Estimates, from a fitted model

# ML-estimated E_g [eV]; ML-estimated average atomic volume [Å³]; ML-estimated linear thermal expansion coefficient [10⁻⁶/K]; ML-estimated melting point [kelvins]; ML-estimated modulus of compression [GPa]
Cs2CdGeSe4, 2.48 34.0 26.1 1032 17.8
MnCrClO4, 1.29 15.38 17.2 944 29.3
ZnO0.31S0.69 (P63mc), 3.07 17.20 7.0 1746 93
Zr2ON1.94P0.06, 2.89 12.36 7.2 2482 205
La3LuTe6 (Pnnm, #58), 0.53 32.7 14.2 1761 52
NiH0.06I1.94, 2.06 29.2 24.2 851 17.7
Bi2Se2.91S0.09, 0.48 28.2 15.3 965 39.7
NaGdSe2, 3.02 26.1 17.3 1669 39.8